1. rutile IrO2(110) contact to cubic CaO(100), fit 2: ML-r²SCAN+rVV10 with HSE06 band edges (remark: this method failed a lab check) electron barrier 4.02 eV
2. tetragonal WB(001) contact to CaFe2O4-type SrY2O4(001): ML-r²SCAN+rVV10 with HSE06 band edges (remark: this method failed a lab check) electron barrier 1.97 eV
3. hexagonal Co(0001) contact to orthorhombic GeS(100): ML-r²SCAN+rVV10 with HSE06 band edges (remark: this method failed a lab check) electron barrier 0.64 eV
4. MAX-phase Ti2GaN(0001) contact to pyroxene-type BiGaO3(001): ML-r²SCAN+rVV10 with HSE06 band edges (remark: this method failed a lab check) electron barrier 0.81 eV
5. hcp Os(0001) contact to mullite-type Bi2Al4O9(100): ML-r²SCAN+rVV10 with HSE06 band edges (remark: this method failed a lab check) electron barrier 2.34 eV
6. Pm-3m HfIr3(110) on Cmcm CaSO4(010): ML-r²SCAN+rVV10 with HSE06 band edges (remark: this method failed a lab check) electron barrier 3.39 eV
7. tetragonal TiAl(101) contact to rhombohedral TlBiS2(01-12): ML-r²SCAN+rVV10 with HSE06 band edges (remark: this method failed a lab check) electron barrier -0.23 eV
8. cubic ZrIr3(110) contact to columbite CaNb2O6(100): ML-r²SCAN+rVV10 with HSE06 band edges (remark: this method failed a lab check) electron barrier 1.10 eV
9. orthorhombic Pd3S(001) contact to tetragonal LaCuOSe(100): ML-r²SCAN+rVV10 with HSE06 band edges (remark: this method failed a lab check) electron barrier 1.92 eV
10. hexagonal Tm(10-10) contact to double perovskite Ca3WO6(001): ML-r²SCAN+rVV10 with HSE06 band edges (remark: this method failed a lab check; 4f levels left out) electron barrier 0.28 eV
11. orthorhombic TiGe2(010) contact to orthorhombic Si2N2O(100): ML-r²SCAN+rVV10 with HSE06 band edges (remark: this method failed a lab check) electron barrier 3.73 eV
12. rhombohedral Y2C(10-14) contact to rhombohedral RbLaS2(10-14): ML-r²SCAN+rVV10 with HSE06 band edges (remark: this method failed a lab check) electron barrier 0.30 eV
13. hexagonal Hf(0001) contact to hexagonal Si3N4(10-10), fit 2: ML-r²SCAN+rVV10 with HSE06 band edges (remark: this method failed a lab check) electron barrier 3.03 eV
14. tetragonal MoO2(100) contact to orthorhombic KNbO3(010): ML-r²SCAN+rVV10 with HSE06 band edges (remark: this method failed a lab check) electron barrier 0.24 eV
15. L12 HfIr3(111) contact to cubic BeS(100), fit 2: ML-r²SCAN+rVV10 with HSE06 band edges (remark: this method failed a lab check) electron barrier 2.00 eV
16. fcc Ac(110) contact to trigonal Si3N4(10-10): ML-r²SCAN+rVV10 with HSE06 band edges (remark: this method failed a lab check) electron barrier 3.33 eV
17. cubic PrB6(111) contact to orthorhombic Si2N2O(110): ML-r²SCAN+rVV10 with HSE06 band edges (remark: this method failed a lab check; 4f levels left out) electron barrier 3.85 eV
18. P6/mmm HfB2(0001) on P63/mmc LaSeF(0001): ML-r²SCAN+rVV10 with HSE06 band edges (remark: this method failed a lab check) electron barrier 0.05 eV
19. bcc Nb(110) contact to cubic antiperovskite K3AuO(110): ML-r²SCAN+rVV10 with HSE06 band edges (remark: this method failed a lab check) electron barrier 0.69 eV
20. orthorhombic Pd7Se4(100) contact to hexagonal WSe2(0001): ML-r²SCAN+rVV10 with HSE06 band edges (remark: this method failed a lab check) electron barrier 0.76 eV
21. fcc Pd(110) contact to orthorhombic V2MoO8(010): ML-r²SCAN+rVV10 with HSE06 band edges (remark: this method failed a lab check) electron barrier -0.01 eV
22. trigonal Ag2F(10-10) contact to rhombohedral MoS2(0001): ML-r²SCAN+rVV10 with HSE06 band edges (remark: this method failed a lab check) electron barrier 0.42 eV
23. cubic LaMg2(100) contact to cubic In2O3(100): ML-r²SCAN+rVV10 with HSE06 band edges (remark: this method failed a lab check) electron barrier -0.73 eV
24. cubic ScAs(100) contact to tetragonal AgGaS2(101): ML-r²SCAN+rVV10 with HSE06 band edges (remark: this method failed a lab check) electron barrier 0.95 eV